RbNiP3O9 / ML-estimated average volume per atom / 14.34 Å³
Ba2Fe2B4O11 / ML-estimated average volume per atom / 12.11 Å³
Na2CaZrGe2O7F2 / ML-estimated average volume per atom / 11.96 Å³
AgS3V2O14 / ML-estimated average volume per atom / 12.21 Å³
Cc SrMgAsO4F / ML-estimated average volume per atom / 12.97 Å³
As3WC6O6F17 / ML-estimated average volume per atom / 15.24 Å³
TiMoAg2O5 / ML-estimated average volume per atom / 12.46 Å³
Nd4Si2S3O7 / ML-estimated average volume per atom / 16.83 Å³